Estimates, from a fitted model

Columns: ML-estimated forbidden gap [eV]; ML-estimated shear modulus [GPa]; ML-estimated melting point T_m [kelvins]; ML-estimated Debye temperature [kelvin]
Cd1 Ge1 H4 Li2 S6 | 3.43, 10.5, 710, 250
InP0.9Sb0.1 | 1.12, 32.0, 1200, 290
P1 S7 Se3 Tl1 Zn7 | 2.40, 23.9, 1300, 260
B2 Ba3 Te6 | 1.68, 11.0, 1100, 140
Na5Ir2PbN5O15 | 2.24, 15.4, 670, 260
Ca5 N5 Nb1 (Cm, monoclinic) | 2.18, 49.3, 1800, 470
Cd5 Eu1 Sb4 | 0.33, 16.8, 960, 160
Pt3 Rb2 Se4 | 1.60, 8.2, 1100, 120
CdS0.81Se0.19 | 2.22, 17.6, 1600, 210
Na1.9ZnH0.1W2O10 | 3.73, 26.0, 980, 300
As2 Cr1 Nd2 O5 Sr2 | 0.86, 49.1, 1900, 320
Ag2 Co1 S4 Sn1 | 1.52, 18.7, 1100, 230
BaH2I1.9Cl0.1O7 | 4.27, 15.2, 780, 230
Eu1 Na3 S3 | 2.06, 17.6, 1300, 270
Er1 O6 Sr2 Ta1 | 4.60, 80, 2800, 430
H5 N3 O10 | 4.69, 7.3, 290, 280
Hf1 Se8 Zr3 | 1.00, 22.9, 1600, 210
CdSiAg2S4 | 2.72, 17.5, 1200, 230
La2 Mg1 Ni1 O6 | 1.50, 75, 2000, 460
Ga0.62Sb1.38Se0.3 | 0.64, 23.3, 860, 230
MoO0.2Se1.8 | 1.44, 34.4, 1400, 260
Cd1 K1 Se3 Y1 | 2.55, 16.7, 1300, 190
Na3 O7 Si2 Tb1 | 5.73, 40.4, 1600, 480
Cr1 Li1 Se2 | 0.94, 32.9, 1300, 290